{"compound": "LaHClF", "space_group": "R-3m", "method": "ML-DFT-r2SCAN", "electronic band gap at the r2SCAN level without SOC [eV]": 4.61}
{"compound": "BaGeF6", "space_group": "R-3m", "method": "ML-DFT-r2SCAN", "electronic band gap at the r2SCAN level without SOC [eV]": 7.12}
{"compound": "C9H8INO2S", "space_group": "P-1, #2", "method": "ML-DFT-r2SCAN", "electronic band gap at the r2SCAN level without SOC [eV]": 3.11}
{"compound": "C26H16Fe8O4", "space_group": "P-1", "method": "ML-DFT-r2SCAN", "electronic band gap at the r2SCAN level without SOC [eV]": 1.59}